Neural-network predictions for real and hypothetical materials (not calculations):

ML-r²SCAN gives BiPtS (100) (space group P2<sub>1</sub>3) an energy of adsorption of OH (r²SCAN meta-GGA) of 0.47 eV.
ML-r²SCAN+rVV10 gives KTh<sub>2</sub>Ga<sub>2</sub>Sn<sub>2</sub>N<sub>2</sub> (space group R-3m) a predicted E<sub>gap</sub> of 0.00 eV.
ML-r²SCAN gives the (10-11) surface of Sc4Se3S (space group R-3m) a surface energy per unit area of 0.85 J m-2.
ML-HSE06+SOC gives the In<sub>x</sub>Ga<sub>1−x</sub>As (x = 0.25)–In<sub>0.3125</sub>Al<sub>0.6875</sub>As<sub>0.125</sub>P<sub>0.875</sub> heterointerface, (001) orientation, at the in-plane lattice constant of Si<sub>0.5</sub>Ge<sub>0.5</sub> (remark: this method failed a lab check) a valence band lineup (first layer measured from the second layer) of 0.90 eV.
ML-r²SCAN+rVV10 with HSE06 band edges predicts that face-centered cubic Au (110) on top of corundum-type Cr<sub>2</sub>O<sub>3</sub> (10-11) (remark: this method failed a lab check) has an n-type SBH of 2.23 eV.
ML-r²SCAN gives amorphous Y<sub>2</sub>O<sub>3</sub>-doped SiO<sub>2</sub> (7 mol% Y<sub>2</sub>O<sub>3</sub>) (remark: a learned potential made the glass) a ΔE<sub>form</sub> of -3.01 eV atom⁻¹.
ML-HSE06 gives ordered SrTa<sub>0.75</sub>Nb<sub>0.25</sub>WO<sub>6</sub> (space group Cm) an ε<sub>∞</sub> of 4.70.
an ML model of the study of adsorption in HSE06+D4 (starting from r²SCAN+rVV10's structures) predicts that Zr<sub>4</sub>BN<sub>3</sub> (100) (space group Pm-3m) has an adsorption energy E<sub>ads</sub> of CO calculated using HSE06 with the D4 dispersion correction of -1.53 eV.
ML-HSE06+SOC predicts that the Cd<sub>0.5</sub>Mg<sub>0.5</sub>S<sub>0.6875</sub>Te<sub>0.3125</sub>–In<sub>0.9375</sub>Al<sub>0.0625</sub>As<sub>0.4375</sub>P<sub>0.5625</sub> heterointerface, (001) orientation, at the in-plane lattice constant of InAs<sub>0.75</sub>P<sub>0.25</sub> (remark: this method failed a lab check) has a conduction band lineup (second layer measured from the first layer) of -0.51 eV.
ML-r²SCAN+U predicts that MgMnB2O5 (space group P-1) has a m<sub>e</sub>* of 0.53 m0.
ML-r²SCAN+rVV10 with HSE06 band edges gives Be(0001) on YF3(001) (β-YF3 structure) an n-type SBH of 4.17 eV.
ML-r²SCAN with HSE06's shift predicts that amorphous P<sub>42</sub>Sn<sub>30</sub>Ge<sub>28</sub> (remark: a learned potential made the glass; this method failed a lab check) has a predicted Tauc optical gap of 0.44 eV.
ML-r²SCAN predicts that PtTh<sub>2</sub>Sb<sub>6</sub> (space group Pm) has a predicted E<sub>gap</sub> of 0.00 eV.
ML-r²SCAN+rVV10 gives a film of cubic TiW (110) [bcc (110)] on orthorhombic Ca<sub>2</sub>Ge (001) (remark: this method failed a lab check) a work per unit area to separate the interface into two free surfaces of 2.09 J m-2.
ML-r²SCAN gives an amorphous SiO<sub>2</sub>/HfO<sub>2</sub> gate stack with NdO_x dipole layer (remark: a learned potential made the glass; this method failed a lab check; the HfO2 is largely crystalline) a threshold voltage shift of -0.574 V.
ML-r²SCAN predicts that the Sb/BP (110) contact has an areal energy density of the interface of 1.48 J m-2.
ML-r²SCAN gives amorphous Fe<sub>74</sub>Ga<sub>12</sub>Ta<sub>9</sub>C<sub>5</sub> (remark: a learned potential made the glass) a ρ of 8.85 g/cm3.
ML-r²SCAN predicts that the lead–cesium anti-site defect pair in CsPbSb (space group C2/m) (charge: 0) has a total energy change on exchanging the positions of two nearby atoms of 0.96 eV.
an ML model of the study of adsorption in HSE06 (starting from r²SCAN's structures) gives YGa<sub>4</sub>Co<sub>16</sub>Ni<sub>6</sub>SnAu (10-1) (space group C2) a H<sub>2</sub>O adsorption energy (HSE06) of -0.76 eV.
ML-r²SCAN+rVV10 gives Rb2CeBr2Cl4 (space group I4/mmm) a m<sub>e</sub>* of 38 m0.
ML-r²SCAN, quasi-harmonic to first order predicts that Ta<sub>4</sub>Fe<sub>2</sub>C (space group Fd-3m) has a mean linear thermal expansion coefficient at 300 K from r2SCAN of 5.9 ppm/°C.
ML-HSE06 predicts that ordered Hg<sub>0.4</sub>Cd<sub>0.6</sub>Se<sub>0.2</sub>S<sub>0.8</sub> (space group I-4m2) has a predicted E<sub>gap</sub> of 1.07 eV.
ML-r²SCAN+rVV10 predicts that amorphous Te62Nb30Al8 oxide (remark: a learned potential made the glass) has a Young's modulus of elasticity of 55 GPa.
ML-r²SCAN predicts that Li<sub>2</sub>NiP<sub>2</sub>S<sub>6</sub> (space group P312) has an ε<sub>∞</sub> of 5.84.
ML-r²SCAN+rVV10 predicts that a film of cubic K<sub>2</sub>PdCl<sub>6</sub> (111) on orthorhombic SrBi<sub>2</sub>Ta<sub>2</sub>O<sub>9</sub> (100) (remark: this method failed a lab check) has a work per unit area to separate the interface into two free surfaces of 0.46 J m-2.
ML-r²SCAN+rVV10 with HSE06 band edges gives orthorhombic GeSe (100)/t-ZrO<sub>2</sub> (101), coincidence cell 2 a valence band lineup (film measured from the substrate) of 3.56 eV.
ML-HSE06+SOC predicts that the In<sub>x</sub>Ga<sub>1−x</sub>P (x = 0.5)–In<sub>0.3125</sub>Al<sub>0.6875</sub>As<sub>0.875</sub>Sb<sub>0.125</sub> heterointerface, (110) orientation, at the in-plane lattice constant of GaAs (remark: this method failed a lab check) has a conduction band lineup (second layer measured from the first layer) of -0.11 eV.
ML-r²SCAN with HSE06 band edges gives C replacing Sb in Ba<sub>2</sub>YSbO<sub>6</sub> (space group Fm-3m) (remark: further charges may be stable) a (0/-) defect level above the top of the valence band of 1.58 eV.
ML-r²SCAN predicts that Al3Sn on amorphous ZrO2 (remark: a learned potential made the glass; this method failed a lab check) has a metal gate effective work function of 3.67 eV.
ML-r²SCAN+D3 gives amorphous Si27Sb25Se48 (remark: a learned potential made the glass) a ΔE<sub>form</sub> of -0.19 eV atom⁻¹.
ML-r²SCAN, from the Fermi surface gives OsPd<sub>4</sub>Ru<sub>3</sub> (space group P4/mmm) an average plasma frequency of 5.78 eV.
ML-r²SCAN gives Ca<sub>13</sub>CuSi<sub>2</sub>Sb<sub>3</sub>Au<sub>9</sub> (space group P4mm) a compression modulus of 55 GPa.